Estimates for ideal, clean interfaces

Fm-3m LaH2(111) with a Cmcm TiSi2(021) overlayer
functional: ML-estimated r2SCAN+rVV10
work of separation: 2.1 J/m²

P63/mmc GaSe(0001) with an Im-3m W(110) overlayer
functional: ML-estimated r2SCAN+rVV10
remark: this method failed a lab check: work of separation
work of separation: 0.9 J/m²